# ML estimates for materials that may not exist (not simulated directly)

We ran ML-r2SCAN on Sr2Pt4In3Sb (P-4m2) and found that its D(E_F) is 0.37 per eV per atom.
When La2MgGa7 intermetallic (P4mm, No. 99) is calculated with ML-r2SCAN, the D(E_F) is 0.37 per eV per atom.
When manganese zinc nitride (Mn7ZnN2) (P4/mmm, No. 123) is calculated with ML-r2SCAN, the D(E_F) is 0.36 per eV per atom.
When La5Zn3 intermetallic (I4/mcm, No. 140) is calculated with ML-r2SCAN, the D(E_F) is 1.0 per eV per atom.
When MgMnGa (Pnma) is calculated with ML-r2SCAN, the D(E_F) is 0.36 per eV per atom.
We ran ML-r2SCAN on GeSi7Zr8 (Cm, No. 8) and found that its D(E_F) is 0.22 per eV per atom.
We ran ML-r²SCAN+rVV10 on Bi3Nb5Sb2Si (Cmm2, No. 35) and found that its D(E_F) is 0.42 per eV per atom.
When Zr3TiMn6AgSn6 (P6/mmm) is calculated with ML-r2SCAN, the D(E_F) is 0.55 per eV per atom.
We ran ML-r2SCAN on Ag4Ba3Hf6Mg6Sc7 (C2/m, No. 12) and found that its D(E_F) is 0.8 per eV per atom.
We ran ML-r2SCAN on Ag7Ga2La6Pd3Sr3 (Amm2, No. 38) and found that its D(E_F) is 0.7 per eV per atom.
We ran ML-r2SCAN on NbCuZn3 intermetallic (Cmcm, No. 63) and found that its D(E_F) is 0.39 per eV per atom.
When Sc5CoSn10Ge2 (P42/m) is calculated with ML-r2SCAN, the D(E_F) is 0.45 per eV per atom.